Machine-learning estimates, not calculations

I41/a BaWO4(001) on Pnnm FeP2(101) by surrogate r2SCAN+rVV10 -> work of separation 0.78 J/m²
HfW2(100) on a Nb3Te(110) substrate by surrogate r2SCAN+rVV10 -> work of separation 5.85 J/m²
Fm-3m Au(111) on I4/mcm Ta2Si(211) by surrogate r2SCAN+rVV10 -> work of separation 3.23 J/m²
TbHg(110) on a HfSiO4(101) substrate by surrogate r2SCAN+rVV10 (remark: this method failed a lab check: work of separation) -> work of separation 2.03 J/m²
CeO2(110)–NiAl(110) interface by surrogate r2SCAN+rVV10 (remark: this method failed a lab check: a work of adhesion's change between two substrates) -> work of separation 1.54 J/m²
Pnma Ir2Si(010) on Fd-3m ZrMo2(110) by surrogate r2SCAN+rVV10 -> work of separation 5.35 J/m²
CrB4(100) on a CuAl(001) substrate by surrogate r2SCAN+rVV10 -> work of separation 3.94 J/m²
BeS(110) on a Rb2PbCl6(111) substrate by surrogate r2SCAN+rVV10 -> work of separation 0.21 J/m²